ML estimates (not simulated directly):

- Rh(FeO4)2 [Pna21]: ML-PBEsol+U (remark: without LO-TO splitting) highest zone-center phonon frequency 880 cm⁻¹
- HfTi4S8 [P4332]: ML-HSE06 hybrid DFT estimated band gap 0.07 eV